Output of a DFT surrogate for real and hypothetical materials (not simulated directly):

the junction between In0.1875Al0.8125As0.125P0.875 and AlP0.1875As0.8125 grown on GaAs(001) was studied in ML-HSE06 + spin-orbit coupling (remark: this method failed a lab check), where its valence-band edge of In0.1875Al0.8125As0.125P0.875 above that of AlAs0.8125P0.1875 equals -0.17 eV.

Within ML-DFT-r2SCAN, orthorhombic Y4In3Sn4AuS12 [Cmcm, orthorhombic] is found to have a hole effective mass mh* of 0.43 m_0.

tetragonal MnPd6Ag(111) [P4/mmm, tetragonal] was studied in ML-RPBE, where its ΔE_COOH* (RPBE) equals -0.55 eV.

Within ML-DFT-r2SCAN, FePt2Cu2 [C2/m] is found to have a Drude plasma energy ħΩ_p of 5.30 eV.

RbAgLi2S2 [P4mm] was studied in ML-DFT-r2SCAN, where its hole effective mass mh* equals 1.06 m_0.

Within ML-r2SCAN+rVV10 with HSE06 band edges, the interface between bismuth(0001) and silica(100) (rutile type) is found to have a ΦBn of 2.01 eV.

Within ML-DFT-r2SCAN, cubic Ba4Al7NiPt6 [F-43m, cubic] is found to have a Drude plasma energy ħΩ_p of 3.06 eV.

Within ML-DFT-r2SCAN, tetragonal Tl2CdGeTe4 [I-42m, tetragonal] is found to have a r2SCAN electronic dielectric constant of 11.7.

The (111) surface of Y2AuH6 [Fm-3m] was studied in ML-DFT-r2SCAN, where its vacuum work function equals 2.83 eV.

lithium telluride (111) [Fm-3m] with a molybdenum(100) [Im-3m] overlayer, lattice match 2 was studied in ML-r2SCAN+rVV10 (remark: this method failed a lab check), where its work of separation equals 1.16 J m⁻².

Within ML-DFT-HSE06, monoclinic CaTa6V4C3Se12 [C2/m, monoclinic] is found to have a predicted energy gap of 0.00 eV.

Ca3In12Sn [P4/mmm] was studied in ML-r2SCAN+rVV10, from the Fermi surface, where its mean plasma energy ħω_p equals 5.66 eV.